formula & symmetry & case & theory & result \\
\hline
Sc2Sn2N & P6_3/mmc & - & ML-r2SCAN meta-GGA & D(EF) 0.364 per eV per atom \\
beta-BiTaO4 & - & interstitial hydrogen & ML-r2SCAN, against HSE06's band edges & distance of the deepest charge transition level from the closer band edge 0.62 eV \\
Pr3Si4 & Immm & - & ML-r2SCAN meta-GGA & C66 73.8 GPa \\
Li5CCl2 & R-3m & - & ML-r2SCAN meta-GGA & heat capacity per unit mass at constant volume and 298 K 1.40 J g⁻¹ K⁻¹ \\
K3Mn2SbO6 & C2/m & - & ML-r2SCAN+U shifted to the HSE06 gap & energy at which direct absorption first reaches 10 per micrometre 5.17 eV \\
YGeO3 & C2 & - & ML-r2SCAN meta-GGA & largest longitudinal piezoelectric voltage constant 68 mV m/N \\
SrCuMg & P-6m2 & - & ML-r2SCAN meta-GGA & Poisson's ratio ν 0.334 \\
ZnRh2Se4 & Fd-3m & - & ML-r2SCAN meta-GGA & energy separation ΔE to the next valence band 0.000 eV \\
SrMgPdSn2 & I-4m2 & - & ML-r2SCAN meta-GGA & unscreened free-carrier plasma energy ħω_p 4.45 eV \\
Sn8PoB4Te3O24 & Imma & - & ML-r2SCAN+U and HSE06 & electronic contribution to the polarizability 55.1 Å³ per formula unit \\
Na4Ce17YB14S43 & P-6m2 & - & ML-r2SCAN shifted to the HSE06 gap & Abbe number Vd 16.0 \\
CsScSiSe4 & P212121 & - & ML-r2SCAN and r2SCAN+rVV10 & highest polar longitudinal optical phonon frequency 479 cm⁻¹ \\
DyB4O6(ONa)3 & Fd-3m & - & ML-r2SCAN+rVV10 & average phonon frequency 532 cm⁻¹ \\
Ta5NbPt2 & P-4m2 & - & ML-r2SCAN meta-GGA & wavelength of the reflectance dip 653 nm \\
FeCo14CuNi4 & P-6 & - & ML-r2SCAN meta-GGA & magnetisation μ0M 1.685 T \\
Ti6NiSn2 & P-62m & - & ML-r2SCAN meta-GGA & R(550 nm) 48.6 % \\